# Predictions of a model fitted to DFT for materials that may not exist

LaIr2GaSi (space group I4mm), neutral Si vacancy, Si-rich by ML-DFT-r2SCAN => formation energy E$_f$ 3.94 eV
As$_2$O$_7$Zn$_2$ (space group C2/m), neutral Zn-site vacancy (V$_{\mathrm{Zn}}$), Zn-rich by ML-DFT-r2SCAN => formation energy E$_f$ 6.83 eV
Cu$_2$O$_7$V$_2$ (space group Immm), neutral Cu-site vacancy (v$_{\mathrm{Cu}}$), Cu-rich by ML-DFT-r2SCAN => formation energy E$_f$ 3.37 eV
C$_{12}$H$_{11}$N$_5$O$_6$S (space group P$\bar{1}$), neutral O-site vacancy (V$_{\mathrm{O}}$), O-rich by ML-DFT-r2SCAN => formation energy E$_f$ 1.33 eV
Ga$_{13}$In$_3$Mg$_3$Ru$_9$Sc$_{12}$ (space group I$\bar{4}$), neutral In-site vacancy (V$_{\mathrm{In}}$), In-rich by ML-DFT-r2SCAN => formation energy E$_f$ 1.68 eV
Be$_2$MgS$_3$ (space group Cc), neutral S-site vacancy (V$_{\mathrm{S}}$), S-rich by ML-DFT-HSE06 => formation energy E$_f$ 4.75 eV
AsIrV (space group Ccce), neutral vanadium-site vacancy (v$_{\mathrm{V}}$), V-rich by ML-DFT-r2SCAN => formation energy E$_f$ 1.48 eV
Co$_2$Nd$_2$O$_{12}$Si$_3$Sr (space group I4$_1$/acd), neutral O-site vacancy (V$_{\mathrm{O}}$), O-rich by ML-r2SCAN+U => formation energy E$_f$ 6.12 eV
Pd$_2$RhSc$_4$Zn (space group R$\bar{3}$m), neutral Pd-site vacancy (V$_{\mathrm{Pd}}$), Pd-rich by ML-DFT-r2SCAN => formation energy E$_f$ 2.13 eV
BaK$_2$Se$_4$Th (space group P2/m), neutral Se-site vacancy (V$_{\mathrm{Se}}$), Se-rich by ML-r2SCAN+rVV10 => formation energy E$_f$ 4.77 eV
BaLa$_4$Se$_6$ (space group Cmcm), neutral Se-site vacancy (V$_{\mathrm{Se}}$), Se-rich by ML-r2SCAN+rVV10 => formation energy E$_f$ 4.62 eV
AsCaCr$_4$Mg$_4$NaO$_{24}$Si$_5$ (space group I$\bar{4}$c2), neutral O-site vacancy (V$_{\mathrm{O}}$), O-rich by ML-r2SCAN+U => formation energy E$_f$ 3.07 eV
MgSb$_2$Te$_4$ (space group R$\bar{3}$m), neutral Mg-site vacancy (V$_{\mathrm{Mg}}$), Mg-rich by ML-DFT-r2SCAN => formation energy E$_f$ 2.50 eV
AlFe$_2$Ga$_4$GeMg$_4$O$_{16}$ (space group R3m), neutral O-site vacancy (V$_{\mathrm{O}}$), O-rich by ML-DFT-r2SCAN => formation energy E$_f$ 4.53 eV
Li$_3$O$_4$Ta (space group P2/c), neutral O-site vacancy (V$_{\mathrm{O}}$), O-rich by ML-DFT-r2SCAN => formation energy E$_f$ 6.71 eV
Sb$_2$Se$_2$Te (space group R3m), neutral Se-site vacancy (V$_{\mathrm{Se}}$), Se-rich by ML-r2SCAN+rVV10 => formation energy E$_f$ 1.75 eV
AgInMn$_2$Te$_4$ (space group I$\bar{4}$2m), neutral Ag-site vacancy (V$_{\mathrm{Ag}}$), Ag-rich by ML-DFT-r2SCAN => formation energy E$_f$ 0.89 eV
Sr8Ga2Ge (space group C2/m), neutral Ga vacancy, Ga-rich by ML-DFT-r2SCAN => formation energy E$_f$ 1.67 eV
Lu$_2$Pt$_7$SrY$_2$ (space group R$\bar{3}$m), neutral Y-site vacancy (V$_{\mathrm{Y}}$), Y-rich by ML-DFT-r2SCAN => formation energy E$_f$ 2.56 eV
Zr5Al4 (space group P63/mcm), neutral Zr vacancy, Zr-rich by ML-DFT-r2SCAN => formation energy E$_f$ 2.30 eV
Hf$_4$N$_5$Ti (space group R$\bar{3}$m), neutral N-site vacancy (V$_{\mathrm{N}}$), N-rich by ML-DFT-r2SCAN => formation energy E$_f$ 3.12 eV
GaMn$_2$Pd$_3$ (space group Cmmm), neutral Mn-site vacancy (V$_{\mathrm{Mn}}$), Mn-rich by ML-DFT-r2SCAN => formation energy E$_f$ 1.48 eV
BeCdO$_6$Sr$_4$ (space group Pnma), neutral Sr-site vacancy (V$_{\mathrm{Sr}}$), Sr-rich by ML-DFT-r2SCAN => formation energy E$_f$ 7.60 eV
Be$_2$In$_2$Se$_5$ (space group P$\bar{3}$m1), neutral Se-site vacancy (V$_{\mathrm{Se}}$), Se-rich by ML-r2SCAN+rVV10 => formation energy E$_f$ 1.33 eV
HfO$_4$Zr (space group I4$_1$/amd), neutral Zr-site vacancy (V$_{\mathrm{Zr}}$), Zr-rich by ML-DFT-r2SCAN => formation energy E$_f$ 15.86 eV
Sr7V6Zn7Ga5Ag7 (space group Pnma), neutral Zn vacancy, Zn-rich by ML-DFT-r2SCAN => formation energy E$_f$ 1.08 eV
Cs$_4$Hf$_3$Se$_{14}$ (space group C2/c), neutral Se-site vacancy (V$_{\mathrm{Se}}$), Se-rich by ML-r2SCAN+rVV10 => formation energy E$_f$ 0.45 eV
CaSr$_2$Zn$_2$ (space group P4/mbm), neutral Zn-site vacancy (V$_{\mathrm{Zn}}$), Zn-rich by ML-DFT-r2SCAN => formation energy E$_f$ 0.56 eV
LaMn$_2$ (space group Fd$\bar{3}$m), neutral Mn-site vacancy (V$_{\mathrm{Mn}}$), Mn-rich by ML-DFT-r2SCAN => formation energy E$_f$ 0.98 eV
F$_5$KPb$_2$ (space group P2$_1$/c), neutral F-site vacancy (V$_{\mathrm{F}}$), F-rich by ML-DFT-r2SCAN => formation energy E$_f$ 5.07 eV
NaO$_6$TaTe (space group P4$_1$22), neutral O-site vacancy (V$_{\mathrm{O}}$), O-rich by ML-DFT-r2SCAN => formation energy E$_f$ 2.46 eV
La$_2$O$_5$Sn$_2$ (space group P$\bar{1}$), neutral La-site vacancy (V$_{\mathrm{La}}$), La-rich by ML-DFT-r2SCAN => formation energy E$_f$ 9.11 eV